Estimated by a model fitted to DFT

According to ML-predicted r2SCAN+rVV10, the hexagonal Tc(10-10)/triclinic CaGe2O5(100) interface (remark: this method failed a lab check: work of separation) has a work of separation (WoS) of 1.79 J/m².

At the ML-predicted r2SCAN+rVV10 level, Cmcm SrSn(001) on Cmcm BaZnOS(010) (remark: this method failed a lab check: work of separation) shows a work of separation (WoS) of 0.75 J/m².

According to ML-predicted r2SCAN+rVV10, the hexagonal Be(0001)/cubic GaP(111)B interface (remark: this method failed a lab check: work of separation) has a work of separation (WoS) of 1.44 J/m².

At the ML-predicted r2SCAN+rVV10 level, the cubic ScSb(100)/trigonal Ti2O(01-11) interface shows a work of separation (WoS) of 1.88 J/m².

According to ML-predicted r2SCAN+rVV10, Pm-3m HoMg(100) on Fd-3m CoCr2O4(100) (remark: this method failed a lab check: work of separation) has a work of separation (WoS) of 4.5 J/m².

According to ML-predicted r2SCAN+rVV10, the fcc Cu(111)/orthorhombic BaCl2(001) interface (remark: this method failed a lab check: work of separation) has a work of separation (WoS) of 0.54 J/m².

At the ML-predicted r2SCAN+rVV10 level, the rutile-type RuO2(100)/tetragonal Ni3P(110) interface shows a work of separation (WoS) of 1.68 J/m².

According to ML-predicted r2SCAN+rVV10, the cubic V3Sb(110)/face-centered cubic Pt(110) interface has a work of separation (WoS) of 7.07 J/m².

According to ML-predicted r2SCAN+rVV10, the tetragonal TaP(101)/cubic GeTe(100) interface (remark: this method failed a lab check: work of separation) has a work of separation (WoS) of 1.71 J/m².

At the ML-predicted r2SCAN+rVV10 level, the A15 W(100)/trigonal SiO2(01-11) interface (remark: this method failed a lab check: work of separation) shows a work of separation (WoS) of 2.37 J/m².

According to ML-predicted r2SCAN+rVV10, the tetragonal TiAl3(101)/cubic Co2MnSi(111) interface has a work of separation (WoS) of 4.59 J/m².

According to ML-predicted r2SCAN+rVV10, the cubic YPt3(111)/hexagonal TaS2(0001) interface has a work of separation (WoS) of 1.99 J/m².

According to ML-predicted r2SCAN+rVV10, I4/mmm In(101) on P-3m1 HfTe2(0001) has a work of separation (WoS) of 0.45 J/m².

According to ML-predicted r2SCAN+rVV10, C2/m NbAs2(10-1) on Fm-3m KCl(100) (remark: this method failed a lab check: work of separation) has a work of separation (WoS) of 0.26 J/m².

According to ML-predicted r2SCAN+rVV10, the body-centered cubic Ta(110)/rhombohedral NaYS2(0001) interface (remark: this method failed a lab check: work of separation) has a work of separation (WoS) of 0.32 J/m².

According to ML-predicted r2SCAN+rVV10, the monoclinic Gd3BiO3(100)/tetragonal BaWO4(001) interface has a work of separation (WoS) of 0.84 J/m².

According to ML-predicted r2SCAN+rVV10, the tetragonal TiGa3(001)/orthorhombic Cu3Ge(100) interface has a work of separation (WoS) of 2.69 J/m².

At the ML-predicted r2SCAN+rVV10 level, Fm-3m TaC(100) on Fm-3m Rh(100) shows a work of separation (WoS) of 3.52 J/m².

According to ML-predicted r2SCAN+rVV10, the monoclinic TaON(111)/orthorhombic InS(100) interface has a work of separation (WoS) of 0.45 J/m².

According to ML-predicted r2SCAN+rVV10, the cubic TbHg(100)/CsCl-type TbMg(100) interface has a work of separation (WoS) of 3.07 J/m².

According to ML-predicted r2SCAN+rVV10, the NiAs-type RhTe(10-10)/tetragonal Y2BiO2(103) interface has a work of separation (WoS) of 0.69 J/m².

According to ML-predicted r2SCAN+rVV10, the cubic HfW2(111)/tetragonal NbRu(101) interface has a work of separation (WoS) of 5.34 J/m².

At the ML-predicted r2SCAN+rVV10 level, Cmcm LaRh(010) on P-3m1 SrMg2N2(10-11) (remark: this method failed a lab check: work of separation) shows a work of separation (WoS) of 0.78 J/m².

At the ML-predicted r2SCAN+rVV10 level, the AlB2-type ThNi2(10-11)/hexagonal Hf2S(0001) interface shows a work of separation (WoS) of 3.58 J/m².